Approximate values from a learned model for real and hypothetical materials (not calculations)

We ran an ML model of a dielectric-dependent hybrid + SOC on a β-Ga₁.₅Al₀.₅O₃/β-Al₀.₅In₀.₂₅Ga₁.₂₅O₃ heterostructure, coherently strained to (010)-oriented β-Al₀.₅Sc₁.₅O₃ (remark: this method failed a lab check) and found that its VBO (first layer − the second layer) is -0.1 eV.
When a β-In₀.₅Al₀.₅GaO₃/β-Al₀.₂₅In₀.₂₅Ga₁.₅O₃ heterostructure, coherently strained to (2̄01)-oriented β-Al₀.₅In₀.₂₅Ga₁.₂₅O₃ is calculated with an ML model of a dielectric-dependent hybrid + SOC (remark: this method failed a lab check), the VBO (first layer − the second layer) is 0.3 eV.
When a PbTi₀.₇₅Sn₀.₂₅O₃/SrZrO₃ heterostructure, coherently strained to (001)-oriented KNbO₃ is calculated with an ML model of a dielectric-dependent hybrid + SOC (remark: this method failed a lab check), the VBO (first layer − the second layer) is 1.3 eV.
We ran an ML model of a dielectric-dependent hybrid + SOC on PbSn0.5Ti0.5O3/Ba0.5Pb0.5Sn0.5Ti0.5O3 on KTaO3(001) (remark: this method failed a lab check) and found that its VBO (first layer − the second layer) is 0.4 eV.
When a BaTiO₃/NaSbO₃ heterostructure, coherently strained to (001)-oriented KTa₀.₂₅Nb₀.₇₅O₃ is calculated with an ML model of a dielectric-dependent hybrid + SOC (remark: this method failed a lab check), the VBO (first layer − the second layer) is 0.8 eV.
We ran an ML model of a dielectric-dependent hybrid + SOC on a KSb₀.₂₅Ta₀.₇₅O₃/YInO₃ heterostructure, coherently strained to (001)-oriented Ca₀.₅Pb₀.₅HfO₃ (remark: this method failed a lab check) and found that its VBO (first layer − the second layer) is -0.3 eV.
We ran an ML model of a dielectric-dependent hybrid + SOC on a SrSnO₃/CaHfO₃ heterostructure, coherently strained to (001)-oriented KTaO₃ (remark: this method failed a lab check) and found that its VBO (first layer − the second layer) is -0.3 eV.
We ran an ML model of a dielectric-dependent hybrid + SOC on a PbTiO₃/AgTaO₃ heterostructure, coherently strained to (001)-oriented Ba₀.₅Sr₀.₅TiO₃ (remark: this method failed a lab check) and found that its VBO (first layer − the second layer) is 0.6 eV.